Q: What does ML-r2SCAN+rVV10 with HSE06 band edges give for Si2N2O(110) [Cmc2_1] on top of BaSnO3(100) [Pm-3m]?
A: The ΔE_v (Si2N2O relative to BaSnO3) is 0.76 eV.

Task: estimate the ML-r2SCAN+rVV10 with HSE06 band edges result for Lu2Ti2O7(100) [Fd-3m] on top of BaSe(100) [Fm-3m].
Answer: ΔE_v (Lu2Ti2O7 relative to BaSe) -1.81 eV

Q: What does ML-r2SCAN+rVV10 with HSE06 band edges give for Sr2TiO4(001) [I4/mmm] on top of BaMoO4(001) [I4_1/a]?
A: The ΔE_v (Sr2TiO4 relative to BaMoO4) is 1.86 eV.

Task: estimate the ML-r2SCAN+rVV10 with HSE06 band edges result for Al5C3N(0001) [P6_3/mmc] on top of KHoS2(0001) [R-3m] (remark: 4f levels left out).
Answer: ΔE_v (Al5C3N relative to KHoS2) -1.74 eV

Q: What does ML-r2SCAN+rVV10 with HSE06 band edges give for BaTe2(100) [I4/mcm] on top of AlAs(111)A [F-43m], lattice match 3?
A: The ΔE_v (BaTe2 relative to AlAs) is 0.85 eV.

Q: What does ML-r2SCAN+rVV10 with HSE06 band edges give for R3m GeTe(11-20) on Fm-3m CaO(100)?
A: The ΔE_v (GeTe relative to CaO) is 2.02 eV.

Q: What does ML-r2SCAN+rVV10 with HSE06 band edges give for F-43m NbFeSb(110) on R-3c Cr2O3(01-12), fit 2?
A: The ΔE_v (NbFeSb relative to Cr2O3) is 2.29 eV.

Task: estimate the ML-r2SCAN+rVV10 with HSE06 band edges result for BaO2(001) [I4/mmm] on top of RbO(001) [Immm], lattice match 4.
Answer: ΔE_v (BaO2 relative to RbO) -2.64 eV

Task: estimate the ML-r2SCAN+rVV10 with HSE06 band edges result for CaS(100) [Fm-3m] on top of Sm2O2S(0001) [P-3m1], lattice match 2 (remark: 4f levels left out).
Answer: ΔE_v (CaS relative to Sm2O2S) 0.41 eV

Q: What does ML-r2SCAN+rVV10 with HSE06 band edges give for R-3m RbDyO2(10-11) on P63mc InN(0001)A (remark: 4f levels left out)?
A: The ΔE_v (RbDyO2 relative to InN) is -1.76 eV.

Task: estimate the ML-r2SCAN+rVV10 with HSE06 band edges result for CdSe(100) [F-43m] on top of AgAlTe2(103) [I-42d].
Answer: ΔE_v (CdSe relative to AgAlTe2) -0.59 eV

Task: estimate the ML-r2SCAN+rVV10 with HSE06 band edges result for KCl(100) [Fm-3m] on top of Cu2O(110) [Pn-3m], lattice match 2.
Answer: ΔE_v (KCl relative to Cu2O) -3.41 eV